Surrogate-model predictions

compound; space group; system; theory; result
monoclinic zirconium(IV) oxide; P21/c, No. 14; complex formed by Cl substituting for O and an interstitial Cr atom; estimated HSE06; complex binding energy for (Cl(O)–Cr(i))′ from Cl(O)^{×} + Cr(i)′ (isolated defects minus complex) 0.66 eV
HfO2; Pca21; Y on Hf's site next to interstitial O; surrogate HSE06; complex binding energy for (Y(Hf)–O(i))′ from Y(Hf)′ + O(i)^{×} (isolated defects minus complex) 0.3 eV